ML-r2SCAN meta-GGA predicts that Sn5Au2 (space group C2/c, no. 15) has an imaginary part of the interband dielectric function at 1.25 eV of 56.2.
ML-r2SCAN meta-GGA predicts that Ni2CrP2 (space group P-3m1, no. 164) has an imaginary part of the interband dielectric function at 1.25 eV of 23.8.